Learned estimates of DFT results for possibly hypothetical materials (not calculations):

compound	space group	case	theory	remark	transition level ε(0/+) measured from the VBM [eV]
ordered Sc0.25Ga0.75N	Cm	zirconium incorporated on the scandium sublattice (Zr_Sc)	ML-r²SCAN with HSE06 band edges	further charges may be stable	3.35
Ge	Fd-3m	Sb on Ge's site	ML-HSE06	further charges may be stable	0.91
ScTaO4	Pnc2	nitrogen incorporated on the oxygen sublattice (N_O)	ML-r²SCAN with HSE06 band edges	further charges may be stable	1.64
BaGeTeO6	P-6c2	F on O's site	ML-r²SCAN with HSE06 band edges	further charges may be stable	3.72
cubic ScF3	-	nickel incorporated on the scandium sublattice (Ni_Sc)	ML-r²SCAN with HSE06 band edges	further charges may be stable	2.13
ScP2O2N3	P21/c	oxygen monovacancy (V_O)	ML-r²SCAN with HSE06 band edges	further charges may be stable	1.30
CuB24N24	P-31m	N vacancy	ML-DD-RSH-CAM	further charges may be stable	2.69
LaCuOS	P4/nmm	Zr on La's site	ML-DD-RSH-CAM	further charges may be stable	2.13
ordered CdSe0.25S0.75	R3m	lanthanum incorporated on the cadmium sublattice (La_Cd)	ML-r²SCAN+rVV10 with HSE06 band edges	further charges may be stable	1.67
SrMg2P2	P-3m1	phosphorus monovacancy (V_P)	ML-HSE06	further charges may be stable	2.07
Cs6K3AlSb4	P63/mmc	antimony monovacancy (V_Sb)	ML-HSE06	further charges may be stable	1.32
SrSnTi3O9	P21/m	Sn on Ti's site	ML-r²SCAN with HSE06 band edges	further charges may be stable	0.75